Estimated by a model fitted to DFT

crystal & symmetry & system & functional & result \\
\hline
wurtzite GaN & - & interstitial Be beside Ge substituting for Ga & estimated HSE06 & fixed-charge binding energy (q = +1) 0 eV \\
anatase TiO2 & I41/amd & Sn on the Ti sublattice directly beside the Y_Ti substitutional defect & ML-predicted HSE06 & charge-conserving binding energy for Sn_Ti(0) + Y_Ti(-1) → Sn_Ti–Y_Ti(-1) -0.06 eV \\